Estimates for ideal, clean interfaces

Pmn21 Ag3AsS4(110) on C2/m HgCdO2(100) | surrogate r²SCAN+rVV10 | ideal work of separation 0.5 J/m2
face-centered cubic Pt(111) grown on tetragonal Mo₂N(101) | surrogate r²SCAN+rVV10 | ideal work of separation 5.6 J/m2
Fm-3m TiN(100) on Fm-3m ScSe(100) | surrogate r²SCAN+rVV10 | ideal work of separation 0.8 J/m2
orthorhombic CaCl₂(010) grown on cubic BeS(110) | surrogate r²SCAN+rVV10 | ideal work of separation 0.4 J/m2
orthorhombic CsS(010) grown on orthorhombic Al₄CO₄(110) | surrogate r²SCAN+rVV10 | ideal work of separation 0.8 J/m2
3C-Ag(100) grown on orthorhombic ZrPtGe(101) | surrogate r²SCAN+rVV10 | ideal work of separation 2.2 J/m2
tetragonal Ta₂Se(001) grown on orthorhombic TiSi(110) | surrogate r²SCAN+rVV10 | ideal work of separation 0.7 J/m2
orthorhombic LaScO₃(001) grown on orthorhombic CaSnO₃(001) | surrogate r²SCAN+rVV10 | ideal work of separation 3.3 J/m2
B2 NdCd(111) grown on hexagonal Be(101̄0) | surrogate r²SCAN+rVV10 | ideal work of separation 2.3 J/m2
orthorhombic Ca₂Sn(001) grown on monoclinic InTaO₄(110) | surrogate r²SCAN+rVV10 | ideal work of separation 2.4 J/m2
half-Heusler YNiSb(110) grown on rhombohedral RbSmS₂(101̄4) | surrogate r²SCAN+rVV10 | ideal work of separation 1 J/m2
distorted antiperovskite Ca₃AsN(110) grown on cubic K₂PdCl₆(111) | surrogate r²SCAN+rVV10 | ideal work of separation 1.7 J/m2
cubic YB₁₂(110) grown on cubic HfW₂(100) | surrogate r²SCAN+rVV10 | ideal work of separation 5.2 J/m2
F-43m ZrCoBi(100) on P4mm BaTiO3(100) | surrogate r²SCAN+rVV10 | ideal work of separation 1.9 J/m2
tetragonal Ta₂B(001) grown on CsCl-type YbPd(110) | surrogate r²SCAN+rVV10 | ideal work of separation 2.9 J/m2
tetragonal FePt(101) grown on AlB2-type ThNi₂(101̄0) | surrogate r²SCAN+rVV10 | ideal work of separation 3.8 J/m2
monoclinic Pd₇Se₂(001) grown on orthorhombic LaGaO₃(100) | surrogate r²SCAN+rVV10 (remark: this method failed a lab check: work of separation) | ideal work of separation 1 J/m2
orthorhombic Ge₂ON₂(110) grown on orthorhombic SrCaSn(001) | surrogate r²SCAN+rVV10 | ideal work of separation 2.1 J/m2
cubic ScSe(100) grown on fcc Cu(111) | surrogate r²SCAN+rVV10 | ideal work of separation 1.6 J/m2
NaCl-type InTe(110) grown on rhombohedral perovskite PrAlO₃(112̄0) | surrogate r²SCAN+rVV10 (remark: this method failed a lab check: work of separation) | ideal work of separation 0.8 J/m2
orthorhombic Ta₅B₆(010) grown on trigonal HfSe₂(0001) | surrogate r²SCAN+rVV10 (remark: this method failed a lab check: work of separation) | ideal work of separation 0.6 J/m2
F-43m LiZnN(110) on Pm-3m BaZrO3(110) | surrogate r²SCAN+rVV10 | ideal work of separation 1.5 J/m2
ε-Ni₃N(101̄1) grown on tetragonal Ta₂Se(001) | surrogate r²SCAN+rVV10 | ideal work of separation 1.8 J/m2
cubic CoAl(111) grown on orthorhombic Pt₃Ge₂(100) | surrogate r²SCAN+rVV10 | ideal work of separation 4.1 J/m2
cubic YZn(110) grown on rhombohedral Ni₃Se₂(011̄2) | surrogate r²SCAN+rVV10 | ideal work of separation 2.2 J/m2
cubic HoTe(100) grown on orthorhombic CaTi₂O₄(010) | surrogate r²SCAN+rVV10 | ideal work of separation 1.5 J/m2
AgMg(110) deposited on LiYF₄(112) (scheelite structure) | surrogate r²SCAN+rVV10 (remark: this method failed a lab check: a work of adhesion's change between two substrates) | ideal work of separation 0.5 J/m2
hexagonal SrPd₅(101̄0) grown on hexagonal Cd(101̄0) | surrogate r²SCAN+rVV10 | ideal work of separation 3.1 J/m2
cubic VN(100) grown on orthorhombic MoP₂(010) | surrogate r²SCAN+rVV10 | ideal work of separation 1.3 J/m2
orthorhombic ScGe₂(001) grown on tetragonal Mo₃B₂(100) | surrogate r²SCAN+rVV10 | ideal work of separation 3.7 J/m2
L12 ThRh₃(100) grown on orthorhombic YSi(111) | surrogate r²SCAN+rVV10 | ideal work of separation 4 J/m2
face-centered cubic Rh(111) grown on WC-type ZrTe(101̄1) | surrogate r²SCAN+rVV10 | ideal work of separation 3.8 J/m2